Estimated by a model fitted to DFT

I4/mmm In(110) on Pmc21 InGaN2(010) [wurtzite (10-10)] was studied in ML-predicted r2SCAN+rVV10 (remark: this method failed a lab check: work of separation), where its work of separation equals 1.6 J/m².
Fm-3m Au(110) on P63mc MgTe(11-20) was studied in ML-predicted r2SCAN+rVV10 (remark: this method failed a lab check: work of separation), where its work of separation equals 1.1 J/m².
Within ML-predicted r2SCAN+rVV10, CuZn(110) on BiOCl(001) (matlockite structure) (remark: this method failed a lab check: a work of adhesion's change between two substrates) is found to have a work of separation of 0.3 J/m².
Within ML-predicted r2SCAN+rVV10, tetragonal Nb₅Te₄(110) with a tetragonal PdHg(110) overlayer is found to have a work of separation of 1 J/m².
tetragonal SrNb₄O₆(001) with a fcc Al(110) overlayer was studied in ML-predicted r2SCAN+rVV10, where its work of separation equals 1.5 J/m².
rhombohedral In₆WO₁₂(0001) with a cubic HfW₂(111) overlayer was studied in ML-predicted r2SCAN+rVV10 (remark: this method failed a lab check: work of separation), where its work of separation equals 3.4 J/m².
orthorhombic Nb₂C(100) with a hexagonal La(0001) overlayer was studied in ML-predicted r2SCAN+rVV10, where its work of separation equals 3.1 J/m².
I4/mmm TiGa3(112) on R-3m Bi2Te2Se(0001) was studied in ML-predicted r2SCAN+rVV10 (remark: this method failed a lab check: work of separation), where its work of separation equals 0.7 J/m².